Surrogate-model predictions

| Formula | Theory | Remark | Result |
|---|---|---|---|
| MgPd (111)/Ba2Bi2O5 (10-1) junction | ML-predicted r2SCAN+rVV10 | this method failed a lab check: work of separation | work of separation per unit area 1.33 J/m2 |
| P63/mmc Na3As(0001) on P63mc CdS(0001)A | ML-predicted r2SCAN+rVV10 | - | work of separation per unit area 0.92 J/m2 |
| CaF2 (110)/Na2Se (110) junction | ML-predicted r2SCAN+rVV10 | - | work of separation per unit area 0.58 J/m2 |
| PtSb (10-10)/FePt (001) junction | ML-predicted r2SCAN+rVV10 | - | work of separation per unit area 2.8 J/m2 |
| P63/mmc Mg(10-10) on P42/nmc Nb4O5(101) | ML-predicted r2SCAN+rVV10 | - | work of separation per unit area 1.94 J/m2 |
| KErS2 (0001)/CuInSe2 (101) junction | ML-predicted r2SCAN+rVV10 | - | work of separation per unit area 0.33 J/m2 |
| V (111)/LuRh2 (110) junction | ML-predicted r2SCAN+rVV10 | - | work of separation per unit area 5.24 J/m2 |
| ZrIr3 (100)/ZnAl2Te4 (100) junction | ML-predicted r2SCAN+rVV10 | this method failed a lab check: work of separation | work of separation per unit area 2.72 J/m2 |
| Ag2O (110)/Ca3AsN (100) junction | ML-predicted r2SCAN+rVV10 | - | work of separation per unit area 2.41 J/m2 |
| Fm-3m ScS(100) on P63/mmc Mg(10-10) | ML-predicted r2SCAN+rVV10 | - | work of separation per unit area 0.8 J/m2 |
| Li2CeN2 (0001)/Rb2TeCl6 (111) junction | ML-predicted r2SCAN+rVV10 | - | work of separation per unit area 0.81 J/m2 |
| C2/m TaTe2(20-1) on P63/mmc CuS(0001) | ML-predicted r2SCAN+rVV10 | - | work of separation per unit area 0.94 J/m2 |
| P6/mmm HfB2(0001) on Pnma LaGaO3(001) | ML-predicted r2SCAN+rVV10 | this method failed a lab check: work of separation | work of separation per unit area 3.62 J/m2 |
| MnAs (10-10)/cubic CdS (100) junction | ML-predicted r2SCAN+rVV10 | this method failed a lab check: work of separation | work of separation per unit area 1.26 J/m2 |
| Zr (10-11)/As2Te3 (201) junction | ML-predicted r2SCAN+rVV10 | this method failed a lab check: work of separation | work of separation per unit area 3.26 J/m2 |
| Ag (111)–N-ended Ti3AlN (001) interface | ML-predicted r2SCAN+rVV10 | this method has passed no lab check, and failed one on pairs that react | interface separation energy 1.96 J/m2 |
| Pca21 Bi2MoO6(100) on I-42d CaGeN2(101) | ML-predicted r2SCAN+rVV10 | - | work of separation per unit area 2.09 J/m2 |
| Tl(0001) on Ti-ended Ti5Si3(10−11) (Mn5Si3 structure) | ML-predicted r2SCAN+rVV10 | this method has passed no lab check, and failed one on pairs that react | interface separation energy 1.8 J/m2 |
| OsSi (100)/Ca3BiN (100) junction | ML-predicted r2SCAN+rVV10 | - | work of separation per unit area 2.34 J/m2 |
| Hf (0001)–TiSi-ended Ti5Si3 (0001) interface | ML-predicted r2SCAN+rVV10 | this method has passed no lab check, and failed one on pairs that react | interface separation energy 3.69 J/m2 |